Machine-learning estimates for known or invented materials.

ML-r2SCAN+rVV10 gives amorphous hafnium lanthanum oxynitride (La/(Hf+La) = 0.06, N/(N+O) = 0.18) (remark: a learned potential made the glass) a Young modulus of 151 GPa.
ML-r2SCAN+rVV10 gives amorphous Ni52Ga48 oxide (remark: a learned potential made the glass) a Young modulus of 107 GPa.
ML-DFT (r2SCAN) predicts that a-Al0.54Si0.46O1.35N0.26 (remark: a learned potential made the glass) has an estimated Eg including tail states of 3.68 eV.
ML-DFT (r2SCAN) predicts that crystalline Ti3ZrC4 in contact with amorphous Al2O3 (remark: a learned potential made the glass) has an unrelaxed Wad of 1.54 J/m^2.
ML-r2SCAN with HSE06 band edges predicts that the TaPd3/H-terminated diamond (111) metal-semiconductor junction (remark: this method failed a lab check) has an n-type SBH of 4.65 eV.
ML-DFT (r2SCAN) predicts that VCo4MoPdPt (space group P4/mmm, no. 123) has a bulk modulus of 208 GPa.
ML-r2SCAN with HSE06 band edges gives antisite Al on the Ta sublattice in AlTaO4 (space group P2/c, no. 13) (in the growth limit that most favours this defect) (remark: further charges may be stable) a formation energy (EF = Eg/2) of 1.19 eV.
ML-r2SCAN+rVV10 gives a (011) slab of BaAcAgTe3 (space group Cmcm, no. 63) (from the bulk band edges) a VBM depth below vacuum of 5.44 eV.
ML-DFT (r2SCAN) gives Mn4CuNiRu (space group P-3m1, no. 164) a plasma energy of 2.94 eV.
ML-r2SCAN+rVV10 with HSE06 band edges predicts that NiSb (0001) on top of Ba2TiSi2O8 (110) (remark: this method failed a lab check) has an n-type SBH of 1.57 eV.
ML-r2SCAN+rVV10 gives TiAlN2 (001) [rock salt (100)] covered by MgSe (100) (remark: this method failed a lab check) a work of separation of 1.04 J/m^2.
ML-r2SCAN+rVV10 predicts that Li3SbSe4 (space group I-43m) has an estimated band gap Eg of 1.18 eV.